Machine-learning estimates, not calculations

| Formula | Functional | Remark | Work of separation [J/m²] |
|---|---|---|---|
| Cmcm ZrSi(001)/C2/m In$_2$Ge$_2$O$_7$(110) junction | estimated r²SCAN+rVV10 | this method failed a lab check: work of separation | 2.3 |
| P4/mbm V3B2(110) on Fm-3m K2O(111) | estimated r²SCAN+rVV10 | this method failed a lab check: work of separation | 1.9 |
| Im$\bar{3}$m W(110)/Cmcm Pd$_3$S(110) junction | estimated r²SCAN+rVV10 | - | 4 |
| P6$_3$/mmc Mo$_2$GaC(10$\bar{1}$2)/Pnma MoGe$_2$(001) junction | estimated r²SCAN+rVV10 | - | 3.1 |
| R$\bar{3}$m NaTmS$_2$(10$\bar{1}$4)/F$\bar{4}$3m Li$_2$AgSb(110) junction | estimated r²SCAN+rVV10 | - | 0.7 |
| Im$\bar{3}$m Cs(100)/Pbcn Rh$_2$S$_3$(100) junction | estimated r²SCAN+rVV10 | this method failed a lab check: work of separation | 1.4 |
| F$\bar{4}$3m ZnSe(110)/Fm$\bar{3}$m NaF(100) junction | estimated r²SCAN+rVV10 | - | 0.2 |
| Pnma SrHfO$_3$(010)/R$\bar{3}$ CaSnO$_3$(01$\bar{1}$2) junction | estimated r²SCAN+rVV10 | - | 2.7 |
| Pnma SrZrO$_3$(101)/P4mm BaTiO$_3$(100) junction | estimated r²SCAN+rVV10 | - | 3.1 |
| Pb(001)–NaF(110) interface | estimated r²SCAN+rVV10 | this method failed a lab check: a work of adhesion's change between two substrates | 0.3 |
| P4/mbm Ta$_3$B$_2$(110)/Fm$\bar{3}$m DyH$_2$(111) junction | estimated r²SCAN+rVV10 | - | 2.8 |
| Fd$\bar{3}$m Bi$_2$Ru$_2$O$_7$(110)/Pm$\bar{3}$m YPd$_3$(110) junction | estimated r²SCAN+rVV10 | - | 3.3 |